ML estimates for materials that may not exist.

When Ca2YAl2N4F in P-3m1, no. 164 is calculated with ML-DD-r2SCANH with spin-orbit coupling, the predicted band gap is 3.57 eV.

We ran ML-DFT (r2SCAN) on the AlLa/a-HfSiO4 interface, interfacial oxygen 7 nm⁻² (remark: a learned potential made the glass; this method failed a lab check) and found that its effective work function (EWF) is 3.62 eV.

We ran ML-r2SCAN+rVV10 on the (111) surface of LiSr2SbTe in P4/nmm and found that its surface formation energy is 0.60 J/m^2.

When P3121 Se(10-10) on Cmc21 Mg2PN3(100) is calculated with ML-r2SCAN+rVV10 with HSE06 band edges, the valence band offset of Se with respect to Mg2PN3 is 0.05 eV.

We ran ML-DFT (r2SCAN) on the neutral O vacancy (VO) in ordered Ga0.5Al0.5O2 in Cmmm, no. 65 (oxygen-rich environment) and found that its E_f is 0.97 eV.

When Cr3Mo8AuO18 in P-3c1, no. 165 is calculated with ML-r2SCAN+U, the CBM effective mass is 9.3 m0.

We ran ML-hybrid DFT (HSE06) on the (101) surface of TmAgW2O8 in I-4 (from the bulk band edges) (remark: 4f levels left out) and found that its ionization potential is 7.01 eV.

When Pn-3m SiC2N4(100) on F-43m YNiSb(110), fit 2 is calculated with ML-r2SCAN+rVV10 (remark: this method failed a lab check), the work of interfacial separation is 1.56 J/m^2.

When the (001) surface of Y2Ni4GaGe3 in P-4m2, no. 115 is calculated with ML-DFT (r2SCAN), the work function Φ is 3.49 eV.

When SrAl21AsPd8 in P4/nmm, no. 129 is calculated with ML-DFT (r2SCAN), the intraband plasma frequency is 4.49 eV.

We ran ML-DFT (r2SCAN) on Pt and In on each other's sites in Ta10In2Si6Pt4I in P42/mnm (charge: 0) and found that its defect formation energy E_form of a closely spaced antisite pair is 1.69 eV.

When MnRh4Pt2 in R-3m, no. 166 is calculated with ML-DFT (r2SCAN), the bulk modulus is 239 GPa.